Learned estimates of DFT results for real and hypothetical materials (not calculations):

Q: What does an ML model of the study of a defect (r2SCAN, against HSE06's band edges) give for a Ni-for-Cu substitution (Ni$_{Cu}$) in monoclinic CuHfHgNaO$_{4}$ (P2/c) (remark: further charges may be stable)?
A: The defect's formation energy in mid-gap, under the growth that favours it is 1.39 eV.

Q: What does ML-r2SCAN with HSE06 band edges give for a F-for-S substitution (F$_{S}$) in monoclinic S$_{6}$SbSr$_{2}$Y (P2$_{1}$/c) (growth conditions giving the lowest defect formation energy) (remark: further charges may be stable)?
A: The formation energy with Fermi level in mid gap is 0.62 eV.

Task: estimate the ML-r2SCAN+rVV10 with HSE06 band edges result for P on Zn's site in MnZn2Ga2P4 (P2221) (in the growth that favours it most) (remark: further charges may be stable).
Answer: formation energy with Fermi level in mid gap 2.12 eV

Q: What does ML-r2SCAN with HSE06 band edges give for a F-for-O substitution (F$_{O}$) in rhombohedral silicon(IV) oxide (R-3c) (growth conditions giving the lowest defect formation energy) (remark: further charges may be stable)?
A: The formation energy with Fermi level in mid gap is 1.17 eV.

Q: What does an ML model of the study of a defect (r2SCAN, against HSE06's band edges) give for an In-for-Cd substitution (In$_{Cd}$) in tetragonal CdS$_{2}$Zn (P-4m2) (remark: further charges may be stable)?
A: The defect's formation energy in mid-gap, under the growth that favours it is -0.39 eV.

Q: What does an ML model of the study of a defect (r2SCAN+rVV10, against HSE06's band edges) give for a F-for-S substitution (F$_{S}$) in hexagonal moly disulfide (P6$_{3}$/mmc) (remark: further charges may be stable)?
A: The defect's formation energy in mid-gap, under the growth that favours it is 1.38 eV.

Task: estimate the ML-r2SCAN with HSE06 band edges result for a vacancy on the Se sublattice (V$_{Se}$) in monoclinic B$_{4}$N$_{4}$Se$_{3}$ (P2) (growth conditions giving the lowest defect formation energy) (remark: further charges may be stable).
Answer: formation energy with Fermi level in mid gap 2.72 eV

Task: estimate the ML-r2SCAN+rVV10 with HSE06 band edges result for a N-for-S substitution (N$_{S}$) in orthorhombic S$_{3}$SiSr (Pnma) (growth conditions giving the lowest defect formation energy) (remark: further charges may be stable).
Answer: formation energy with Fermi level in mid gap 1.87 eV

Q: What does an ML model of the study of a defect (r2SCAN, against HSE06's band edges, with one trapped carrier's self-interaction removed) give for an In-for-I substitution (In$_{I}$) in trigonal CINPb (P3m1) (remark: further charges may be stable)?
A: The defect's formation energy in mid-gap, under the growth that favours it is 2.10 eV.

Task: estimate the ML-r2SCAN with HSE06 band edges result for La on Ca's site in CaZn(ZrO3)2 (R-3) (in the growth that favours it most) (remark: further charges may be stable).
Answer: formation energy with Fermi level in mid gap -0.26 eV

Q: What does an ML model of the study of a defect (r2SCAN+rVV10, against HSE06's band edges) give for a Zr-for-Al substitution (Zr$_{Al}$) in monoclinic Al$_{2}$CdN$_{4}$Sn (Pc) (remark: further charges may be stable)?
A: The defect's formation energy in mid-gap, under the growth that favours it is 0.19 eV.

Task: estimate the ML-r2SCAN with HSE06 band edges result for interstitial H in Sr2GeO4 (Fddd) (in the growth that favours it most) (remark: further charges may be stable).
Answer: formation energy with Fermi level in mid gap 0.61 eV

Task: estimate the ML-r2SCAN with HSE06 band edges result for interstitial H (H$_{i}$) in tetragonal PZT 25/75 (I4mm) (growth conditions giving the lowest defect formation energy) (remark: further charges may be stable).
Answer: formation energy with Fermi level in mid gap 0.64 eV

Task: estimate the ML-r2SCAN with HSE06 band edges result for an Ag-on-F antisite (Ag$_{F}$) in triclinic AgF$_{6}$Li$_{3}$ (P-1) (growth conditions giving the lowest defect formation energy) (remark: further charges may be stable).
Answer: formation energy with Fermi level in mid gap 1.86 eV

Task: estimate the ML-r2SCAN with HSE06 band edges result for interstitial Li (Li$_{i}$) in monoclinic F$_{5}$ScSn (Cm) (growth conditions giving the lowest defect formation energy) (remark: further charges may be stable).
Answer: formation energy with Fermi level in mid gap 0.85 eV

Q: What does ML-r2SCAN with HSE06 band edges give for a Zr-for-Dy substitution (Zr$_{Dy}$) in rhombohedral DyO$_{2}$Rb (R-3m) (growth conditions giving the lowest defect formation energy) (remark: further charges may be stable)?
A: The formation energy with Fermi level in mid gap is -0.76 eV.

Q: What does ML-r2SCAN with HSE06 band edges give for a Pd-for-In substitution (Pd$_{In}$) in cubic As$_{8}$Ga$_{7}$In (F-43m) (growth conditions giving the lowest defect formation energy) (remark: further charges may be stable)?
A: The formation energy with Fermi level in mid gap is 1.72 eV.

Task: estimate the ML-r2SCAN with HSE06 band edges result for a vacancy on the Sn sublattice (V$_{Sn}$) in monoclinic Mo$_{2}$O$_{6}$Sn (C2/c) (growth conditions giving the lowest defect formation energy) (remark: further charges may be stable).
Answer: formation energy with Fermi level in mid gap 1.47 eV

Q: What does ML-r2SCAN+rVV10 with HSE06 band edges give for a Li-for-Cd substitution (Li$_{Cd}$) in tetragonal CdSe$_{2}$Zn (I-42d) (growth conditions giving the lowest defect formation energy) (remark: further charges may be stable)?
A: The formation energy with Fermi level in mid gap is 0.14 eV.

Task: estimate the ML-r2SCAN+rVV10 with HSE06 band edges result for Ge on Cd's site in RbNaCdSe2 (P3m1) (in the growth that favours it most) (remark: further charges may be stable).
Answer: formation energy with Fermi level in mid gap 0.67 eV

Task: estimate the ML-r2SCAN+rVV10 with HSE06 band edges result for Sb on Sn's site in Ba5SnTe6 (C2/m) (in the growth that favours it most) (remark: further charges may be stable).
Answer: formation energy with Fermi level in mid gap 0.45 eV

Q: What does ML-r2SCAN+rVV10 with HSE06 band edges give for a vacancy on the Se sublattice (V$_{Se}$) in orthorhombic BaCuSe$_{3}$Y (Cmcm) (growth conditions giving the lowest defect formation energy) (remark: further charges may be stable)?
A: The formation energy with Fermi level in mid gap is 2.59 eV.

Task: estimate the ML-r2SCAN+rVV10 with HSE06 band edges result for a vacancy on the Al sublattice (V$_{Al}$) in orthorhombic Al$_{2}$SeTe$_{2}$ (C222$_{1}$) (growth conditions giving the lowest defect formation energy) (remark: further charges may be stable).
Answer: formation energy with Fermi level in mid gap 1.39 eV

Q: What does an ML model of the study of a defect (r2SCAN, against HSE06's band edges) give for Ge on P's site in PdP2 (P21/c) (remark: further charges may be stable)?
A: The defect's formation energy in mid-gap, under the growth that favours it is 0.54 eV.

Q: What does ML-r2SCAN with HSE06 band edges give for interstitial H (H$_{i}$) in monoclinic Cu$_{2}$HgIn$_{2}$S$_{5}$ (Cm) (growth conditions giving the lowest defect formation energy) (remark: further charges may be stable)?
A: The formation energy with Fermi level in mid gap is 1.12 eV.

Q: What does ML-r2SCAN with HSE06 band edges give for Sb on S's site in Ca2P2S6 (P21/c) (in the growth that favours it most) (remark: further charges may be stable)?
A: The formation energy with Fermi level in mid gap is 1.96 eV.

Task: estimate the ML-r2SCAN with HSE06 band edges result for a Gd-for-Zn substitution (Gd$_{Zn}$) in trigonal SSeZn$_{2}$ (P3m1) (growth conditions giving the lowest defect formation energy) (remark: further charges may be stable).
Answer: formation energy with Fermi level in mid gap 0.80 eV

Q: What does ML-r2SCAN with HSE06 band edges give for an In-for-Ge substitution (In$_{Ge}$) in orthorhombic lithium metagermanate (Cmc2$_{1}$) (growth conditions giving the lowest defect formation energy) (remark: further charges may be stable)?
A: The formation energy with Fermi level in mid gap is 1.78 eV.

Q: What does ML-r2SCAN+rVV10 with HSE06 band edges give for Sc on Mg's site in Mg2Sc2Se5 (P2/m) (in the growth that favours it most) (remark: further charges may be stable)?
A: The formation energy with Fermi level in mid gap is -0.65 eV.

Task: estimate the ML-r2SCAN with HSE06 band edges result for interstitial Ag (Ag$_{i}$) in cubic polonium(IV) oxide (Fm-3m) (growth conditions giving the lowest defect formation energy) (remark: further charges may be stable).
Answer: formation energy with Fermi level in mid gap 3.06 eV

Task: estimate the ML-r2SCAN+rVV10 with HSE06 band edges result for a vacancy on the Te sublattice (V$_{Te}$) in orthorhombic BeCsDyTe$_{3}$ (Cmcm) (growth conditions giving the lowest defect formation energy) (remark: further charges may be stable).
Answer: formation energy with Fermi level in mid gap 1.98 eV

Q: What does ML-r2SCAN with HSE06 band edges give for a vacancy on the Se sublattice (V$_{Se}$) in monoclinic LaSe$_{3}$Sn (P2$_{1}$/c) (growth conditions giving the lowest defect formation energy) (remark: further charges may be stable)?
A: The formation energy with Fermi level in mid gap is 0.77 eV.